Estimated by a model fitted to DFT

rocksalt zirconium nitride, diffusion of nitrogen-site lutetium via nitrogen vacancies / ML-predicted r2SCAN / migration barrier: 3.79 eV
monoclinic HfO2 in P21/c, Te on O's site next to interstitial N / ML-predicted HSE06 / binding energy (positive if they attract) (Te_O(+6) + N_i(+2) → Te_O–N_i(+8)): -1.69 eV
baddeleyite (zirconium dioxide), nickel-cobalt pair (Ni_i–Co_i) / ML-predicted HSE06 / binding energy (positive if they attract) (between neutral defects): 0.38 eV
anatase TiO2 in I41/amd, Ta on Ti's site next to Ti on O's site / ML-predicted HSE06 / binding energy (positive if they attract) (Ta_Ti(+1) + Ti_O(+1) → Ta_Ti–Ti_O(+2)): 0.03 eV
alpha-aluminum oxide, vacancy-silver pair (V_O–Ag_Al) / surrogate HSE06 / binding energy (positive if they attract) (Ag_Al(-2) + v_O(0) → Ag_Al–v_O(-2)): 1.6 eV
hexagonal La2O3 in P-3m1, B on La's site next to P on O's site / ML-estimated HSE06 / binding energy (positive if they attract) (B_La(0) + P_O(-1) → B_La–P_O(-1)): 1.64 eV
wurtzite zinc oxide, interstitial platinum diffusion, triply positive / estimated HSE06 / migration barrier: 1.15 eV
wurtzite aluminum nitride, lithium-lanthanum pair (Li_Al–La_Al) / ML-HSE06 (remark: shallow levels aren't counted) / transition level above valence band (+1/0): 1.08 eV